Estimated by a model fitted to DFT

estimated HSE06 gives Ta on Ga's site next to Zn on Ga's site in wurtzite GaN (P63mc) an association energy for Ta_Ga(+2) + Zn_Ga(-1) → Ta_Ga–Zn_Ga(+1) of 1.08 eV.
estimated HSE06 gives Hf on Si's site next to a vacancy of Si in β-Si3N4 a pair binding energy at total charge -2 of 1.35 eV.
ML-HSE06 gives a nearest-neighbor pair of a H interstitial and substitutional Nb on the Mg sublattice in rock-salt MgO a reaction energy gain for Nb_Mg(+3) + H_i(+1) → Nb_Mg–H_i(+4) of -1.2 eV.
ML-HSE06 gives one Cl atom in place of a host O atom as a nearest neighbour of the C-on-O substitution in quartz-type GeO2 a binding energy for E_F pinned at the conduction band's bottom of 2.34 eV.
ML-estimated HSE06 predicts that the B_W-Se_i complex in 2H-WSe2 (P63/mmc) has a binding energy with the Fermi level at the conduction band's bottom of 0.34 eV.
ML-estimated HSE06 predicts that a Be atom at an interstitial site beside Ta at a Ga site in cubic GaP has a binding energy for Ta_Ga(+1) + Be_i(+2) → Ta_Ga–Be_i(+3) of -0.59 eV.
ML-predicted HSE06 gives substitutional P on the O site and the F_O substitutional defect side by side in bixbyite Y2O3 a binding energy (positive if they attract) (F_O(+1) + P_O(+5) → F_O–P_O(+6)) of -1 eV.
surrogate HSE06 predicts that As on the O sublattice in the first coordination shell of the Ni_i defect in anatase TiO2 (I41/amd) has a complex binding energy for total charge +6 of -0.32 eV.
ML-HSE06 predicts that a complex of an extra Be atom between lattice sites and a single S atom replacing Si at nearest-neighbour separation in silicon has a binding energy (positive if they attract) (S_Si(0) + Be_i(0) → S_Si–Be_i(0)) of 1.2 eV.
estimated HSE06 gives substitutional Zn on the Cd site as a nearest neighbour of the Ba_Cd substitutional defect in cubic CdTe a binding energy for all-neutral constituents of 0.13 eV.
estimated HSE06 predicts that the Se-on-O substitution as a nearest neighbour of a single Sn vacancy in rutile SnO2 has a binding energy associated with Se_O(+3) + v_Sn(0) → Se_O–v_Sn(+3) of 6.75 eV.
ML-predicted HSE06 gives a nearest-neighbor pair of an O vacancy and an As_O substitution in sinoite (Si2N2O) a binding energy (positive if they attract) (Fermi level at the conduction band's bottom) of -0.07 eV.
estimated HSE06 predicts that a F_O substitution next to Fe in place of one Cu atom in cuprite Cu2O has a binding energy (Fermi level at the conduction band's bottom) of 0.25 eV.
ML-estimated HSE06 predicts that the Cl_Si-N_C pair in 4H-SiC has a binding energy (positive if they attract) (Fermi level at mid-gap) of 0.71 eV.
ML-estimated HSE06 gives a complex of an Al atom occupying a La site and a F atom at an interstitial site in A-type La2O3 a binding energy (positive if they attract) (Al_La(0) + F_i(-1) → Al_La–F_i(-1)) of 0.34 eV.
ML-estimated HSE06 predicts that substitutional vanadium complexed with substitutional C in diamond-cubic Ge (Fd-3m, cubic) has a binding energy (energy released on pairing) for neutral pair from neutral constituents of 0.42 eV.
surrogate HSE06 gives F on O's site next to In on Zr's site in monoclinic ZrO2 (P21/c) a binding energy for F_O(0) + In_Zr(-1) + e⁻ → F_O–In_Zr(-2) of 0.75 eV.
ML-predicted HSE06 gives the N_i defect immediately neighbouring Re at a site normally held by Al in wurtzite AlN a fixed-charge binding energy (q = -3) of 1.69 eV.
ML-predicted HSE06 gives Ta substituting for Hf in the first coordination shell of Te occupying one O site in monoclinic HfO2 a fixed-charge binding energy for Ta_Hf(0) + Te_O(0) → Ta_Hf–Te_O(0) of 0.58 eV.
ML-predicted HSE06 gives a Mn_Sn substitution next to tellurium replacing an oxygen atom in α-SnO (P4/nmm) a pair binding energy (Mn_Sn(-1) + Te_O(0) → Mn_Sn–Te_O(-1)) of 0.28 eV.
ML-HSE06 predicts that Ag replacing a Ce atom paired with Ti substituting for Ce in fluorite CeO2 has a charge-neutral pair binding energy of 0.79 eV.
ML-HSE06 gives Cl substituting for N adjacent to one Si atom in place of a host B atom in cubic BN a binding energy associated with Cl_N(0) + Si_B(+1) → Cl_N–Si_B(+1) of 1.58 eV.
ML-predicted HSE06 predicts that a complex of a La_Ga substitution and a Mn atom at an interstitial site in zinc-blende GaAs has a binding energy (positive if they attract) (La_Ga(0) + Mn_i(+1) → La_Ga–Mn_i(+1)) of 0.27 eV.
ML-HSE06 gives the Na interstitial and P on the Al sublattice side by side in α-Al2O3 a binding energy (positive if they attract) (P_Al(-2) + Na_i(+1) → P_Al–Na_i(-1)) of 1.67 eV.
ML-HSE06 predicts that Sn on Ga's site next to interstitial Ga in monoclinic Ga2O3 has a neutral complex dissociation energy of -0.23 eV.
estimated HSE06 predicts that Ag on the W site paired with an extra, interstitial Cu atom in bulk 2H-WS2 has a binding energy (Fermi level at mid-gap) of 1.21 eV.
ML-predicted HSE06 gives one Y atom in place of a host Si atom as a nearest neighbour of the Be_i defect in quartz (SiO2) (P3221) a binding energy (positive if they attract) (Fermi level at mid-gap) of 3.27 eV.
estimated HSE06 predicts that a N atom at an interstitial site paired with interstitial O in bulk 2H-MoS2 has a pair binding energy (N_i(+1) + O_i(0) → N_i–O_i(+1)) of 0.81 eV.
estimated HSE06 predicts that the 1NN complex of substitutional Ta on the Zr site with C at a site normally held by Zr in ZrSiO4 (I41/amd) has a neutral complex dissociation energy of 1.06 eV.
estimated HSE06 predicts that Ga on C's site next to Sn on C's site in diamond has an energy gain upon Ga_C(+1) + Sn_C(0) → Ga_C–Sn_C(+1) of 3.21 eV.
ML-predicted HSE06 gives the first-neighbour pair formed by one Ge atom in place of a host Zr atom and the Mg-on-Zr substitution in HfZrO4 (Pc) (an ordered alloy) a pair binding energy for a Fermi level at the host's own trapped hole's level of 0.12 eV.
estimated HSE06 predicts that a complex of substitutional Sr on the B site and substitutional Br on the As site at nearest-neighbour separation in cubic BAs (F-43m) has a fixed-charge binding energy for Br_As(+2) + Sr_B(0) → Br_As–Sr_B(+2) of 1.12 eV.